Output of a DFT surrogate (not simulated directly)

Cu2HgSiTe3Se [Cm], Li on Hg's site / ML-r²SCAN+rVV10 with HSE06 band edges (remark: further charges may be stable) / (0/-1) CTL above the VBM: 0.0 eV
HInO$_{4}$Se [P$\bar{1}$, no. 2], fluorine-on-oxygen substitution (FO) / ML-r²SCAN with HSE06 band edges (remark: further charges may be stable) / (0/-1) CTL above the VBM: 3.5 eV
Po$_{3}$TeZn$_{4}$ [P$\bar{4}$3m, no. 215], missing tellurium atom (VTe) / ML-DD-RSH-CAM (remark: further charges may be stable) / (0/-1) CTL above the VBM: 1.1 eV
HfHgO$_{3}$ [R$\bar{3}$c, no. 167], missing oxygen atom (VO) / ML-HSE06 (remark: further charges may be stable) / (0/-1) CTL above the VBM: 2.8 eV
chalcopyrite AlLiTe$_{2}$, antisite aluminum on the tellurium sublattice (AlTe) / ML-r²SCAN+rVV10 with HSE06 band edges (remark: further charges may be stable) / (0/-1) CTL above the VBM: 2.0 eV
Sr4BeS5 [I-4m2], S vacancy / ML-DD-RSH-CAM (remark: further charges may be stable) / (0/-1) CTL above the VBM: 4.0 eV
KMnTe$_{2}$ [Fmmm, no. 69], nitrogen-on-tellurium substitution (NTe) / ML-r²SCAN+rVV10 with HSE06 band edges (remark: further charges may be stable) / (0/-1) CTL above the VBM: 0.3 eV
AgP$_{2}$S$_{6}$Sc [P$\bar{3}$1c, no. 163], calcium-on-sulfur substitution (CaS) / ML-DD-RSH-CAM (remark: further charges may be stable) / (0/-1) CTL above the VBM: 2.4 eV
S$_{2}$Sn [R$\bar{3}$m, no. 166], antimony-on-tin substitution (SbSn) / ML-r²SCAN+rVV10 with HSE06 band edges (remark: further charges may be stable) / (0/-1) CTL above the VBM: 1.8 eV
K3AlAs2 [P-1], Mn on As's site / ML-r²SCAN+rVV10 with HSE06 band edges (remark: further charges may be stable) / (0/-1) CTL above the VBM: 0.8 eV
MgO$_{7}$Si$_{2}$Sr$_{2}$ [P$\bar{4}$2$_{1}$m, no. 113], nitrogen-on-oxygen substitution (NO) / ML-DD-RSH-CAM (remark: further charges may be stable) / (0/-1) CTL above the VBM: 4.3 eV
ordered In$_{0.5}$Ga$_{0.5}$P [I$\bar{4}$2d, no. 122], magnesium-on-gallium substitution (MgGa) / ML-r²SCAN with HSE06 band edges (remark: further charges may be stable) / (0/-1) CTL above the VBM: 0.0 eV
B$_{3}$Ca$_{4}$LaO$_{10}$ [Cm, no. 8], niobium-on-oxygen substitution (NbO) / ML-HSE06 (remark: further charges may be stable) / (0/-1) CTL above the VBM: 4.3 eV
CdMg$_{5}$O$_{6}$ [C2/m, no. 12], cobalt-on-magnesium substitution (CoMg) / ML-r²SCAN with HSE06 band edges (remark: further charges may be stable) / (0/-1) CTL above the VBM: 4.3 eV
CaGeO$_{3}$ [P2$_{1}$/c, no. 14], oxygen interstitial (O$_{i}$) / ML-DD-RSH-CAM (remark: further charges may be stable) / (0/-1) CTL above the VBM: 4.6 eV
AsP$_{5}$ [Cm, no. 8], germanium-on-phosphorus substitution (GeP) / ML-r²SCAN+rVV10 with HSE06 band edges (remark: further charges may be stable) / (0/-1) CTL above the VBM: 0.0 eV
AlO$_{9}$V$_{3}$ [C2/c, no. 15], nickel-on-aluminum substitution (Ni$_{Al}$) / ML-DD-RSH-CAM (remark: further charges may be stable) / (0/-1) CTL above the VBM: 2.0 eV
TiO2 [P21/c], Al on Ti's site / ML-r²SCAN with HSE06 band edges (remark: further charges may be stable) / (0/-1) CTL above the VBM: 0.6 eV
ZrGeO4 [I41/a], Al on Zr's site / ML-HSE06 (remark: further charges may be stable) / (0/-1) CTL above the VBM: 1.0 eV
Mg3Fe8Mo9O40 [C2/c], Nb on Mo's site / ML-r²SCAN with HSE06 band edges (remark: further charges may be stable) / (0/-1) CTL above the VBM: 0.7 eV
ABW-type AlO$_{4}$RbSi, manganese-on-silicon substitution (MnSi) / ML-r²SCAN with HSE06 band edges (remark: further charges may be stable) / (0/-1) CTL above the VBM: 3.7 eV
Al$_{7}$N$_{8}$Y [Cm, no. 8], zirconium-on-aluminum substitution (ZrAl) / ML-r²SCAN with HSE06 band edges (remark: further charges may be stable) / (0/-1) CTL above the VBM: 4.5 eV
Cu$_{2}$Ga$_{2}$OSe$_{3}$ [C2, no. 5], missing copper atom (VCu) / ML-r²SCAN with HSE06 band edges (remark: further charges may be stable) / (0/-1) CTL above the VBM: 0.1 eV
La3BeAlS7 [P63], Mg on La's site / ML-r²SCAN with HSE06 band edges (remark: further charges may be stable) / (0/-1) CTL above the VBM: 0.6 eV
ordered CaMgGe$_{0.5}$Si$_{0.5}$ [P4mm, no. 99], palladium-on-magnesium substitution (PdMg) / ML-HSE06 (remark: further charges may be stable) / (0/-1) CTL above the VBM: 0.1 eV
AsGa [F$\bar{4}$3m, no. 216], antisite arsenic on the gallium sublattice (AsGa) / ML-HSE06 (remark: further charges may be stable) / (0/-1) CTL above the VBM: 1.6 eV
BO$_{12}$S$_{3}$Y [C2/c, no. 15], vanadium-on-yttrium substitution / ML-r²SCAN with HSE06 band edges (remark: further charges may be stable) / (0/-1) CTL above the VBM: 4.2 eV
Ag$_{2}$GeS$_{3}$ [Cmc2$_{1}$, no. 36], hafnium-on-germanium substitution (HfGe) / ML-r²SCAN with HSE06 band edges (remark: further charges may be stable) / (0/-1) CTL above the VBM: 1.6 eV
CdS [P2/c, no. 13], missing sulfur atom (VS) / ML-HSE06 (remark: further charges may be stable) / (0/-1) CTL above the VBM: 2.3 eV
Ag$_{3}$CdGaGeS$_{6}$ [P$\bar{1}$, no. 2], phosphorus-on-sulfur substitution (PS) / ML-DD-RSH-CAM (remark: further charges may be stable) / (0/-1) CTL above the VBM: 1.2 eV
MgNaO$_{6}$TaTi [R3, no. 146], beryllium-on-magnesium substitution (BeMg) / ML-HSE06 (remark: further charges may be stable) / (0/-1) CTL above the VBM: 4.8 eV
Ir$_{2}$Se$_{3}$ [Pbcn, no. 60], vanadium-on-iridium substitution / ML-r²SCAN with HSE06 band edges (remark: further charges may be stable) / (0/-1) CTL above the VBM: 0.6 eV